Machine-learning estimates, not calculations

We ran ML-r2SCAN+rVV10 on tetragonal strontium disulfide (001) with an orthorhombic osmium diphosphide (101) overlayer and found that its work of separation W_sep is 2.08 J/m².
We ran ML-r2SCAN+rVV10 on cubic gallium phosphide (111)B with a cubic xenon (111) overlayer and found that its work of separation W_sep is 0.18 J/m².
When Fm-3m Co(111) on P6/mmm TaB2(10-11) is calculated with ML-r2SCAN+rVV10, the work of separation W_sep is 4.26 J/m².
We ran ML-r2SCAN+rVV10 on I4/mmm MoSi2(101) on Immm Sr2PdO3(101) (remark: this method failed a lab check: work of separation) and found that its work of separation W_sep is 0.93 J/m².
When rhombohedral alumina (112̄3) with a rhombohedral KHoS₂ (101̄1) overlayer is calculated with ML-r2SCAN+rVV10, the work of separation W_sep is 1.05 J/m².
When α-Al (111) with a B2 VTc (110) overlayer is calculated with ML-r2SCAN+rVV10, the work of separation W_sep is 4.44 J/m².
When I4/mmm TiH2(112) on P213 CoSi(100) is calculated with ML-r2SCAN+rVV10, the work of separation W_sep is 2.59 J/m².
We ran ML-r2SCAN+rVV10 on cubic rubidium fluoride (100) with a hcp erbium (101̄0) overlayer (remark: this method failed a lab check: work of separation) and found that its work of separation W_sep is 0.51 J/m².
We ran ML-r2SCAN+rVV10 on P-3m1 HfTe2(0001) on P63/m Nb3Se4(10-10) and found that its work of separation W_sep is 0.8 J/m².
When a film of magnesium (0001) on lithiophosphate-type lithium phosphate (010) is calculated with ML-r2SCAN+rVV10 (remark: this method failed a lab check: a work of adhesion's change between two substrates), the work of separation W_sep is 0.42 J/m².
We ran ML-r2SCAN+rVV10 on B20 PdGa (110) with a tetragonal diiron boride (101) overlayer and found that its work of separation W_sep is 3.22 J/m².
We ran ML-r2SCAN+rVV10 on I4/mcm W5Si3(110) on P-6m2 LiPd(0001) and found that its work of separation W_sep is 3.71 J/m².
We ran ML-r2SCAN+rVV10 on cubic cadmium sulfide (111)B with a trigonal CaCd₂Sb₂ (0001) overlayer and found that its work of separation W_sep is 0.74 J/m².
When I4/mcm TiSb2(101) on Fm-3m Yb(100) is calculated with ML-r2SCAN+rVV10, the work of separation W_sep is 1.79 J/m².
We ran ML-r2SCAN+rVV10 on cubic rubidium chloride (100) with a tantalum nitride (101̄0) [P6̄m2] overlayer (remark: this method failed a lab check: work of separation) and found that its work of separation W_sep is 0.26 J/m².
When cubic indium phosphide (110) with a C15 PrMg₂ (111) overlayer is calculated with ML-r2SCAN+rVV10 (remark: this method failed a lab check: work of separation), the work of separation W_sep is 2.06 J/m².
We ran ML-r2SCAN+rVV10 on monoclinic titanium trisulfide (001) with a trigonal ThCu₂P₂ (0001) overlayer and found that its work of separation W_sep is 0.76 J/m².
When ilmenite-type calcium stannate (101̄4) with a tetragonal AlGaAs₂ (112) [zincblende (110)] overlayer is calculated with ML-r2SCAN+rVV10, the work of separation W_sep is 1.6 J/m².
When tetragonal copper(I) sulfide (100) with a cubic gallium arsenide (110) overlayer is calculated with ML-r2SCAN+rVV10, the work of separation W_sep is 0.68 J/m².
We ran ML-r2SCAN+rVV10 on I41/amd Sn(110) on Fm-3m Rb2SnCl6(111) (remark: this method failed a lab check: work of separation) and found that its work of separation W_sep is 0.25 J/m².
When β-W (100) with a fcc palladium (100) overlayer is calculated with ML-r2SCAN+rVV10, the work of separation W_sep is 5.26 J/m².
We ran ML-r2SCAN+rVV10 on Fm-3m Al(111) on Fd-3m Si(100) (remark: this method failed a lab check: work of separation) and found that its work of separation W_sep is 1.76 J/m².
We ran ML-r2SCAN+rVV10 on orthorhombic bismuth trifluoride (101) with a tetragonal iron platinum (100) overlayer (remark: this method failed a lab check: work of separation) and found that its work of separation W_sep is 1.06 J/m².
We ran ML-r2SCAN+rVV10 on I-42d ZnSnSb2(100) on Pmc21 InGaN2(100) [wurtzite (11-20)] and found that its work of separation W_sep is 0.98 J/m².